Estimates from a network trained on simulations for real and hypothetical materials (not first-principles results)

* dicobalt trioxide(001) surface (Pbcn): ML-DFT (r2SCAN) ionization potential 5.9 eV
* SrF₂ (111) covered by Ba (110): ML-r2SCAN+rVV10 with HSE06 band edges electron barrier 1.2 eV
* Nb₃Ga₃Ag₂(100) surface (Pm-3n): ML-RPBE adsorption energy of CO by RPBE -1.8 eV
* monolayer MoSSe (S side down) on Cd(10-10): ML-r2SCAN+rVV10 with HSE06 band edges (remark: this method failed a lab check) electron barrier 0.3 eV
* RhGa₂ (Fd-3m): ML-DFT (r2SCAN) energy of formation -0.5 eV per atom
* C₂H₁₂F₆Te₂O₆P₂U₂ (P-1): ML-hybrid DFT (HSE06) electronic permittivity 3.0
* LaYSb2Se6 (P21/c): ML-hybrid DFT (HSE06) energy of formation -1.2 eV per atom
* Si in Ni at 550 K: ML-DFT (r2SCAN) free energy of segregation to grain boundaries -0.4 eV